# Estimates from a network trained on simulations (not calculations)

orthorhombic YNi₃(001) surface in Cmcm by ML-r2SCAN → surface energy σ 1.8 J m⁻²